Surrogate-model predictions

- Si, pair made of a substitutional Au atom and a Cl interstitial: surrogate DFT-HSE06 pairing energy (Au<sub>Si</sub><sup>+1</sup> + Cl<sub>i</sub><sup>+1</sup> -> (Au<sub>Si</sub>-Cl<sub>i</sub>)<sup>+2</sup>, isolated defects minus complex) 0.67 eV